# Predictions of a model fitted to DFT for real and hypothetical materials

With ML-r2SCANh, we obtain for wolframite WNiO4 an εs of 14.3. Calculations on KEr4Ge4 [R32] with ML-r2SCAN meta-GGA (remark: 4f levels left out) yield an estimated bandgap energy of 0.00 eV. Calculations on rhombohedral Ir3PtTe6 [#148] with ML-r2SCAN meta-GGA yield a plasma energy of 2.79 eV. Calculations on tetragonal Cu2BaAs2 [#129] with ML-optB86b-vdW yield an estimated bandgap energy of 0.00 eV. With ML-r2SCAN meta-GGA, we obtain for crystalline OsRu on amorphous ZrO2 with 2 O/nm² between them (remark: a learned potential made the glass) an unrelaxed work of adhesion of 1.87 J m-2. Calculations on orthorhombic V3Zr2Si5 [#72] with ML-r2SCAN meta-GGA yield a modulus of rigidity (G) of 105 GPa. With ML-r2SCAN with HSE06's shift, we obtain for Al0.5Na0.5O glass (remark: a learned potential made the glass; this method failed a lab check) an estimated E_Tauc of 4.58 eV. Calculations on Im-3m Mo(100) on Fd-3m MgRh2O4(100) with ML-r2SCAN+rVV10 with HSE06 band edges (remark: this method failed a lab check) yield a Schottky barrier to the conduction band of 1.73 eV. With ML-r2SCAN meta-GGA, we obtain for one barium and one calcium atom with their lattice sites swapped in trigonal MgCa2BaSi2O8 [#164] (charge: 0) an antisite pair formation energy (nearby sites) of 1.52 eV. Calculations on rhombohedral Cu3Mg2Zr2 [#166] with ML-r2SCAN meta-GGA yield an estimated bandgap energy of 0.00 eV. With ML-r2SCAN meta-GGA, we obtain for a neutral N vacancy in Ti7NbN8 [Fm-3m] (N-rich) a ΔEf of 2.51 eV. With ML-DD-RSH-CAM, we obtain for interstitial H in rhombohedral TlCdC3O6 [#146] (remark: further charges may be stable) a charge-state transition level (+/0) referenced to the VBM of 4.01 eV. Calculations on Cu on Zn's site in CdZn4Se4S [Imm2] with an ML model of the study of a defect (r2SCAN, against HSE06's band edges, with one trapped carrier's self-interaction removed) (remark: further charges may be stable) yield a defect formation energy E_f (EF at midgap, most favorable chemical potentials) of 0.23 eV. With ML-r2SCAN+rVV10, we obtain for C0.63N0.2Si0.12H0.05 glass (ρ = 2.370 g/cm³) (remark: a learned potential made the glass) an energy of formation from the elements of 0.08 eV/atom. With ML-r2SCAN+rVV10, we obtain for orthorhombic Cu2Ti [#71] an estimated bandgap energy of 0.00 eV. Calculations on cubic Bi2Ni3S2 [#199] with ML-HSE06 hybrid DFT yield an estimated bandgap energy of 0.00 eV.